Estimates, from a fitted model

Fe<sub>2</sub>ZrO<sub>5</sub> / ML-estimated band gap energy / 1.92 electron volts

material=Ti<sub>0.2</sub>N<sub>0.8</sub>C<sub>0.97</sub>, property=ML-estimated elastic modulus, value=33 gigapascals

Similarly, the ML-estimated highest optical phonon frequency of Bi<sub>2</sub>LaRbSBr<sub>8</sub> is 240 cm-1.

The ML-estimated ionisation energy of Sr<sub>0.8</sub>Ca<sub>0.2</sub>Br<sub>2</sub> is of order 7.63 electron volts.

props['Ca0.31Mg0.69O']['ML-estimated formation enthalpy per atom'] = '-3.25 eV/atom'

Here, Sb<sub>0.43</sub>Bi<sub>0.57</sub>SeI (Pnma) has an ML-estimated band gap of 1.61 electronvolts.

Importantly, the ML-estimated band gap of RbBiTe2 is 0.62 electron volts.

Ba5YAl2B3O14; ML-estimated static dielectric constant; 15

The ML-estimated atomic volume Ω of CaC<sub>2</sub>H<sub>8</sub>S<sub>2</sub>N<sub>6</sub> is of order 11.86 Å³.

Likewise, Al<sub>0.9</sub>Ga<sub>0.1</sub>As<sub>0.533</sub>Sb<sub>0.467</sub> possesses an ML-estimated band-gap energy of 1.63 eV.

Specification: ML-estimated band-gap energy of Cd<sub>2</sub>SbS<sub>2</sub>Cl<sub>3</sub>, 2.95 electron volts

props['BeKAs']['ML-estimated conductivity effective mass of electrons'] = '0.348 m_e'